Neural-network predictions for materials that may not exist

crystal & space group & functional & remark & result \\
\hline
amorphous Zn47Al25Sn18In10 oxide & - & ML-r2SCAN+rVV10 & a learned potential made the glass & ρ 5.39 g/cc \\
Al2Ca4O12 & P-1 & ML-r2SCAN+rVV10 & - & mean κ_lat at 300 K with no phonon–isotope scattering (r2SCAN phonon BTE) 6.7 W/(m K) \\
RhMg2LiF8 & P-421m & ML-DFT-r2SCAN & without LO-TO splitting & highest phonon wavenumber at q = 0 (without LO–TO splitting) 609 cm^-1 \\
Au4Ag12Cd8Ca3Sr & Pnma & ML-DFT-r2SCAN & - & plasma energy 4.46 eV \\